Formula & Symmetry & Case & Theory & Remark & Trap level E$_{t}$ − E$_{v}$ (+/0) [eV] \\
\hline
cubic Cd$_{4}$Te$_{3}$Se & P$\bar{4}$3m, cubic & In atom occupying a Cd lattice site & ML-HSE06 & further charges may be stable & 1.4 \\
cubic TiFeRuSi & F$\bar{4}$3m, cubic & Co atom occupying a Si lattice site & ML-r2SCAN with HSE06 band edges & further charges may be stable & 0.2 \\